Estimated by a model fitted to DFT

Formula; Functional; Remark; Work of separation [J/m²]
CuGaSe₂(101) [I4̄2d] covered by Co₂FeSi(110) [Fm3̄m]; estimated r2SCAN+rVV10; this method failed a lab check: work of separation; 1.62
InGaO₃(0001) [P6₃/mmc] covered by LiNbO₂(0001) [P6₃/mmc]; estimated r2SCAN+rVV10; -; 1.24